Estimates for ideal, clean interfaces

formula  method  remark  work of separation W$_{sep}$ [J m-2]
TaN(10$\bar{1}$0) [P$\bar{6}$m2] covered by SrAg$_{5}$(0001) [P6/mmm]  surrogate r2SCAN+rVV10  -  1.76
SiO$_{2}$(101) [I$\bar{4}$2d] covered by Fe$_{2}$O$_{3}$(0001) [R$\bar{3}$c]  surrogate r2SCAN+rVV10  -  2
W(111) [Pm$\bar{3}$n] covered by ThNi$_{2}$(0001) [P6/mmm]  surrogate r2SCAN+rVV10  -  5.93
Zr$_{2}$InN(0001) [P6$_{3}$/mmc] covered by Ti$_{2}$GaN(0001) [P6$_{3}$/mmc]  surrogate r2SCAN+rVV10  -  4.24
InP(110) [F$\bar{4}$3m] covered by BaSnO$_{3}$(100) [Pm$\bar{3}$m]  surrogate r2SCAN+rVV10  -  1.07
I4/mmm TiAl3(101) on Fddd RuAl2(111)  surrogate r2SCAN+rVV10  this method failed a lab check: work of separation  3.26
Cu(110) [Fm$\bar{3}$m] covered by TiB$_{2}$(10$\bar{1}$2) [P6/mmm]  surrogate r2SCAN+rVV10  -  3.61
YGe$_{3}$(021) [Cmcm] covered by TiRe(111) [Pm$\bar{3}$m]  surrogate r2SCAN+rVV10  -  4.11
RuAl(110)/B$_{2}$O$_{3}$(01$\bar{1}$1) interface  surrogate r2SCAN+rVV10  this method failed a lab check: a work of adhesion's change between two substrates  0.61
CdSnAs$_{2}$(110) [I$\bar{4}$2d] covered by NbN(100) [Fm$\bar{3}$m]  surrogate r2SCAN+rVV10  this method failed a lab check: work of separation  1.19
Ti$_{3}$AlN(110) [Pm$\bar{3}$m] covered by YH$_{2}$(110) [Fm$\bar{3}$m]  surrogate r2SCAN+rVV10  -  2.36
Fe$_{3}$C(010) [Pnma] covered by Ni$_{2}$In$_{3}$(10$\bar{1}$0) [P$\bar{3}$m1]  surrogate r2SCAN+rVV10  -  3.91
Fm-3m CoSi2(111) on P63/mmc Ho(10-11)  surrogate r2SCAN+rVV10  -  3.74
FeP$_{2}$(010) [Pnnm] covered by Mo$_{5}$Si$_{3}$(100) [I4/mcm]  surrogate r2SCAN+rVV10  this method failed a lab check: work of separation  3.35
P4/mmm K2PtCl4(001) on Fd-3m Lu2Ti2O7(100)  surrogate r2SCAN+rVV10  -  0.79
LaSb$_{5}$O$_{12}$(10$\bar{1}$4) [R$\bar{3}$m] covered by Ti$_{3}$AlC(110) [Pm$\bar{3}$m]  surrogate r2SCAN+rVV10  this method failed a lab check: work of separation  4.95
Ta$_{2}$B(001) [I4/mcm] covered by HoRh(111) [Pm$\bar{3}$m]  surrogate r2SCAN+rVV10  -  4.29
TbZn(100) [Pm$\bar{3}$m] covered by ZrSiS(001) [P4/nmm]  surrogate r2SCAN+rVV10  -  2.36
HfH$_{2}$(101) [I4/mmm] covered by Ti$_{6}$Ge$_{5}$(010) [Ibam]  surrogate r2SCAN+rVV10  -  2.58
Fe(110) [Im$\bar{3}$m] covered by SrGa$_{4}$(103) [I4/mmm]  surrogate r2SCAN+rVV10  -  2.58
P-3m1 Ni2In3(10-10) on R3m ZrCl2(0001)  surrogate r2SCAN+rVV10  this method failed a lab check: work of separation  0.28
NdGa$_{2}$(0001) [P6/mmm] covered by LaZn$_{5}$(0001) [P6/mmm]  surrogate r2SCAN+rVV10  -  2.54
TiAl(110) [P4/mmm] covered by SrTl(110) [Pm$\bar{3}$m]  surrogate r2SCAN+rVV10  -  1.64
Ba$_{5}$Ta$_{4}$O$_{15}$(0001) [P$\bar{3}$m1] covered by Zr(0001) [P6$_{3}$/mmc]  surrogate r2SCAN+rVV10  this method failed a lab check: work of separation  2.01